Learned estimates of DFT results

| crystal | space group | case | functional | remark | result |
|---|---|---|---|---|---|
| PdSnS | P213, cubic | (100)-oriented surface | ML-r²SCAN | - | surface energy 0.70 J/m2 |
| TlBi2SbSeS4 | C2/m, monoclinic | - | ML-r2SCAN+rVV10 | - | mean electron effective mass 0.235 m_e |
| CdZnCo2F8 | Cmmm, orthorhombic | - | ML-r²SCAN | - | estimated band gap 1.64 eV |
| Td-MoTe2/1L-WSi2N4 contact | - | - | ML-r2SCAN+rVV10 with HSE06 band edges | this method failed a lab check | electron barrier 1.68 eV |
| V3O4F2 | Pmn21 | - | ML-HSE | - | electronic permittivity 6.20 |
| SrRhZn | P4/nmm, tetragonal | - | ML-r²SCAN | - | shear modulus 22.0 GPa |
| BaZn4Se5 | P-4m2, tetragonal | vacant selenium site (Va_Se), in the growth that favours it most | ML-r2SCAN with HSE06 band edges | further charges may be stable | formation energy with Fermi level in mid gap 1.26 eV |
| Ca3ZnTe4 | P-4m2, tetragonal | - | ML-r2SCAN+rVV10 | - | mean lattice thermal conductivity with one isotope of each element at 300 K by the Boltzmann equation in r2SCAN 1.91 W/(m K) |